# Machine-learning estimates for materials that may not exist

ML-r²SCAN+rVV10 with HSE06 band edges run on cubic MgAl2O4 (110)/monoclinic MgGeO3 (110) heterostructure finished: band offset VBM(MgAl2O4) − VBM(MgGeO3) = -0.02 eV
ML-r²SCAN+rVV10 with HSE06 band edges run on tetragonal NiSi3P4 (102)/orthorhombic Bi2S3 (100) heterostructure finished: band offset VBM(NiSi3P4) − VBM(Bi2S3) = 1.46 eV
ML-r²SCAN+rVV10 with HSE06 band edges run on orthorhombic perovskite BaTiO3 (010)/tetragonal BaSrTi2O6 (100) [perovskite (110)] heterostructure finished: band offset VBM(BaTiO3) − VBM(BaSrTi2O6) = -0.20 eV
ML-r²SCAN+rVV10 with HSE06 band edges run on cubic ScPtSb (110)/zinc-blende BN (100) heterostructure finished: band offset VBM(ScPtSb) − VBM(BN) = 2.73 eV
ML-r²SCAN+rVV10 with HSE06 band edges run on hexagonal K3P (0001)/cubic Si (100) heterostructure finished: band offset VBM(K3P) − VBM(Si) = -0.14 eV
ML-r²SCAN+rVV10 with HSE06 band edges run on Fm-3m TmN(100) on F-43m SiGe(110) (remark: 4f levels left out) finished: band offset VBM(TmN) − VBM(SiGe) = -0.74 eV
ML-r²SCAN+rVV10 with HSE06 band edges run on cubic LiCl (100)/monoclinic Lu2WO6 (101) heterostructure finished: band offset VBM(LiCl) − VBM(Lu2WO6) = 0.05 eV
ML-r²SCAN+rVV10 with HSE06 band edges run on P63/mmc YSF(0001) on C2/m Lu2Si2O7(110) finished: band offset VBM(YSF) − VBM(Lu2Si2O7) = 1.61 eV
ML-r²SCAN+rVV10 with HSE06 band edges run on cubic CdTe (110)/orthorhombic CaZrO3 (001) heterostructure finished: band offset VBM(CdTe) − VBM(CaZrO3) = 2.34 eV
ML-r²SCAN+rVV10 with HSE06 band edges run on Fm-3m LiF(100) on P4/nmm ThOTe(001) finished: band offset VBM(LiF) − VBM(ThOTe) = -4.00 eV
ML-r²SCAN+rVV10 with HSE06 band edges run on cubic ZnS (110)/rhombohedral Ga2O3 (01-12) heterostructure, coincidence cell 2 finished: band offset VBM(ZnS) − VBM(Ga2O3) = 1.98 eV
ML-r²SCAN+rVV10 with HSE06 band edges run on tetragonal BaSrTi2O6 (110) [perovskite (100)]/cubic SrTiO3 (110) heterostructure finished: band offset VBM(BaSrTi2O6) − VBM(SrTiO3) = 0.21 eV
ML-r²SCAN+rVV10 with HSE06 band edges run on rhombohedral BaTiO3 (11-20)/orthorhombic PbCl2 (001) heterostructure finished: band offset VBM(BaTiO3) − VBM(PbCl2) = 0.05 eV
ML-r²SCAN+rVV10 with HSE06 band edges run on TiO2 (100) [P42/mnm]/SiC (111)B [F-43m] heterostructure finished: band offset VBM(TiO2) − VBM(SiC) = -1.58 eV
ML-r²SCAN+rVV10 with HSE06 band edges run on cubic NaF (100)/orthorhombic Bi2GeO5 (100) heterostructure finished: band offset VBM(NaF) − VBM(Bi2GeO5) = -2.07 eV
ML-r²SCAN+rVV10 with HSE06 band edges run on rhombohedral BaTiO3 (11-20)/SiO2 (100) [I-42d] heterostructure finished: band offset VBM(BaTiO3) − VBM(SiO2) = 1.85 eV
ML-r²SCAN+rVV10 with HSE06 band edges run on Fm-3m MgO(100) on I-42d CuAlSe2(110) finished: band offset VBM(MgO) − VBM(CuAlSe2) = -1.81 eV
ML-r²SCAN+rVV10 with HSE06 band edges run on tetragonal Ba2OTe (001)/cubic LiCl (100) heterostructure finished: band offset VBM(Ba2OTe) − VBM(LiCl) = 3.09 eV
ML-r²SCAN+rVV10 with HSE06 band edges run on hexagonal GaS (0001)/cubic NaCl (100) heterostructure finished: band offset VBM(GaS) − VBM(NaCl) = 1.58 eV
ML-r²SCAN+rVV10 with HSE06 band edges run on cubic BaSnO3 (110)/β-BeO2H2 (001) heterostructure, coincidence cell 2 finished: band offset VBM(BaSnO3) − VBM(BeO2H2) = 0.80 eV
ML-r²SCAN+rVV10 with HSE06 band edges run on cubic BaZrO3 (100)/cubic RbH (100) heterostructure finished: band offset VBM(BaZrO3) − VBM(RbH) = -0.52 eV
ML-r²SCAN+rVV10 with HSE06 band edges run on P42/mmc PtS(101) on Pnma LaRhO3(001) finished: band offset VBM(PtS) − VBM(LaRhO3) = 0.62 eV
ML-r²SCAN+rVV10 with HSE06 band edges run on monoclinic HfSe3 (001)/cubic antiperovskite Na3OCl (100) heterostructure finished: band offset VBM(HfSe3) − VBM(Na3OCl) = 0.50 eV
ML-r²SCAN+rVV10 with HSE06 band edges run on cubic GaAs (110)/hexagonal GaN (11-20) heterostructure finished: band offset VBM(GaAs) − VBM(GaN) = 1.55 eV